Rough figures, taken from calculations and perturbed at random

w-AlN, nearest-neighbor pair of Ge substituting for Al and substitutional Ge on the Al sublattice; approximate HSE06 (remark: the host may rearrange around Ge_Al–Ge_Al(-2)); binding energy (attraction positive) for Ge_Al(-1) + Ge_Al(-1) → Ge_Al–Ge_Al(-2) 0.22 eV
4H-silicon carbide, pair made of vanadium at the silicon position and magnesium at the silicon position; approximate HSE06; pairing energy (energy cost of separating the pair) for (Mg_Si–vanadium_Si)^• from Mg_Si^× + vanadium_Si^• 1.09 eV
Si2N2O (Cmc21), F in place of one O atom paired with a F atom occupying an O site; approximate HSE06; binding energy (attraction positive) for F_O(+1) + F_O(+1) → F_O–F_O(+2) -0.32 eV
HfO2 (Pca21), Mg on the Hf site paired with N at an O site; approximate HSE06 (remark: the host may rearrange around Mg_Hf–N_O(+5); Mg_Hf–N_O(+5) may not be converged; the host may rearrange around Mg_Hf(0); the host may rearrange around N_O(+5); N_O(+5) may not be converged); charge-conserving binding energy for Mg_Hf(0) + N_O(+5) → Mg_Hf–N_O(+5) 3.44 eV
α-quartz SiO2, Al on Si's site next to interstitial Li; approximate HSE06; binding energy of the complex formed via Al_Si(-1) + Li_i(+1) → Al_Si–Li_i(0) 1.58 eV
rhombohedral LaAlO3, Al vacancy paired with interstitial H; approximate HSE06; pair binding energy at total charge -2 2.45 eV
HfSiO4 (I41/amd), B at a site normally held by Si and the P-on-Si substitution on neighbouring sites; approximate HSE06; E_B (neutral) 5.79 eV
bixbyite In2O3, nearest-neighbour pair of the Ga-on-In substitution and the Hf_In substitutional defect; approximate HSE06; binding energy for E_F pinned at mid-gap 0.09 eV
Hf0.5Zr0.5O2 in hafnia's polar orthorhombic form, with Hf and Zr in alternate (001) planes, interstitial oxygen paired with interstitial oxygen; approximate HSE06 (remark: the host may rearrange around O_i–O_i(+4); O_i–O_i(+4) may not be converged; the host may rearrange around O_i(+2)); defect-pair binding energy for O_i(+2) + O_i(+2) → O_i–O_i(+4) 0.35 eV
zircon, ZrSiO4, vacancy of O next to a vacancy of Zr; approximate HSE06 (remark: v_Zr(-4) may not be converged); binding energy (positive if they attract) (v_O(+2) + v_Zr(-4) → v_O–v_Zr(-2)) 3.78 eV
α-Al2O3, Hf on the Al site next to a Mg_Al substitution; approximate HSE06; E_B (neutral) 6.55 eV
zinc-blende CdTe (F-43m), vacancy of Cd next to interstitial H; approximate HSE06; energy lowering upon pairing, v_Cd(0) + H_i(+1) → v_Cd–H_i(+1) 0.8 eV
wurtzite GaN, single N vacancy in the first coordination shell of Sc occupying one Ga site; approximate HSE06; defect-pair binding energy for Sc_Ga(0) + v_N(+2) → Sc_Ga–v_N(+2) 0.55 eV
cubic diamond (C), boron on the carbon site next to a Be_C substitution; approximate HSE06; binding energy at E_F = the conduction band's bottom -3.83 eV
bixbyite Sc2O3, Zr substituting for Sc and N substituting for O on neighbouring sites; approximate HSE06; charge-conserving binding energy for N_O(-1) + Zr_Sc(-1) → N_O–Zr_Sc(-2) -0.12 eV
2H-MoS2, F_S-F_S complex; approximate HSE06; binding energy at E_F = mid-gap 0.13 eV
monoclinic ZrO2, interstitial H directly beside Si at a site normally held by Zr; approximate HSE06; equilibrium binding energy at mid-gap 0.68 eV
β-Ga2O3, Ge-on-Ga substitution and the Si_Ga substitutional defect side by side; approximate HSE06; equilibrium binding energy at the host's own trapped hole's level -0.58 eV
hexagonal BN, silicon on the boron site next to a V_B vacancy; approximate HSE06 (remark: Si_B–v_B(-3) may not be converged; v_B can rearrange into a lower defect); binding energy (positive if they attract) (Si_B(-1) + v_B(-2) → Si_B–v_B(-3)) 1.55 eV
rock-salt MgO, substitutional B on the Mg sublattice beside a B atom occupying a Mg site; approximate HSE06; binding energy (attraction positive) for B_Mg(0) + B_Mg(0) → B_Mg–B_Mg(0) 4.69 eV
diamond cubic Si (Fd-3m), In_Si-O_i pair; approximate HSE06; energy released by the reaction In_Si(-1) + O_i(0) → In_Si–O_i(-1) -0.06 eV
ZB GaAs, Si_Ga substitutional defect in the first coordination shell of the As monovacancy; approximate HSE06 (remark: Si_Ga–v_As can rearrange into a lower defect; v_As can rearrange into a lower defect); binding energy (positive if they attract) (Fermi level at the valence band's top) -0.33 eV
zinc-blende GaP (F-43m), nearest-neighbor pair of Si replacing a Ga atom and a Si atom occupying a Ga site; approximate HSE06; complex binding energy for total charge 0 -0.03 eV
rutile SnO2, In on Sn's site next to Sb on Sn's site; approximate HSE06; binding energy (positive if they attract) (In_Sn(-1) + Sb_Sn(+1) → In_Sn–Sb_Sn(0)) 0.66 eV
tetragonal GeO2, interstitial H atom next to the Ge monovacancy; approximate HSE06 (remark: v_Ge–H_i can rearrange into a lower defect; v_Ge(-4) may not be converged; v_Ge can rearrange into a lower defect); pair binding energy (v_Ge(-4) + H_i(+1) → v_Ge–H_i(-3)) 3.37 eV
bulk 2H-WS2, H atom at an interstitial site beside a H atom at an interstitial site; approximate HSE06; binding energy (positive if they attract) (H_i(0) + H_i(0) → H_i–H_i(0)) 3 eV
zinc-blende ZnS, complex of an Al_Zn substitution and a H_i interstitial; approximate HSE06; Fermi-level-dependent binding energy at the valence band's top -0.41 eV
wurtzite BeO, nearest-neighbour configuration of a single B atom replacing Be and F occupying one O site; approximate HSE06 (remark: B_Be–F_O can rearrange into a lower defect); binding energy (positive if they attract) (B_Be(-1) + F_O(-1) → B_Be–F_O(-2)) 2.47 eV
InGaZnO4 (P2/m), first-neighbour pair formed by the V_O defect and Al on the Ga sublattice, an ordered alloy; approximate HSE06; energy lowering upon pairing, Al_Ga(0) + v_O(+2) → Al_Ga–v_O(+2) 0.57 eV
wurtzite ZnO (P63mc), nearest-neighbour configuration of one H atom in an interstitial position and the Na_Zn substitutional defect; approximate HSE06 (remark: a level of Na_Zn may be missing); binding energy (positive if they attract) (between neutral defects) 3.83 eV
germanium, Bi_Ge substitutional defect paired with Bi substituting for Ge at nearest-neighbour distance; approximate HSE06; binding energy in the neutral charge state -0.07 eV
beta-Si3N4, Hf_Si-Si_N complex; approximate HSE06 (remark: some electrons of Hf_Si–Si_N(-3) may be the host's own; some electrons of Hf_Si(-2) may be the host's own); binding energy at E_F = the conduction band's bottom 0.13 eV